ML estimates for possibly hypothetical materials (not calculations).

When Ba2Zn3Al6 (P-62m) is calculated with ML-DFT-r2SCAN, the modulus of rigidity is 34.4 GPa.

When monocalcium aluminate (CaAl2O4) (Cccm) is calculated with ML-DFT-r2SCAN (remark: without LO-TO splitting), the top zone-centre optical mode is 906 1/cm.

When the junction between β-In0.5Al1.5O3 and β-Ga1.5Al0.5O3, (010) orientation, at the in-plane lattice constant of β-Al0.5Ga1.5O3 is calculated with an ML model of a dielectric-dependent hybrid with spin–orbit coupling (remark: this method failed a lab check), the valence band offset (β-Al1.5In0.5O3 relative to β-Al0.5Ga1.5O3) is -0.30 eV.

We ran ML-DFT-r2SCAN on BaSi6 on Si(001), with segregated Pt and found that its specific interfacial energy is -0.23 J m⁻².

We ran ML-r²SCAN+U+rVV10 on the (101) facet of rubidium tetrachloromanganate(II) (Rb2MnCl4) (I4/mmm) (from the bulk band edges) and found that its VBM depth below vacuum is 5.98 eV.

When BF16Li4Y3 (P-4) is calculated with ML-G0W0 with spin-orbit coupling, the predicted electronic band gap is 11.26 eV.

We ran ML-DFT-r2SCAN on Ag on AlGaN2(10-10) and found that its specific interfacial energy is 2.09 J m⁻².

When CaCeCoO4 (C2) is calculated with ML-DFT-HSE06, the E_f is -2.70 eV per atom.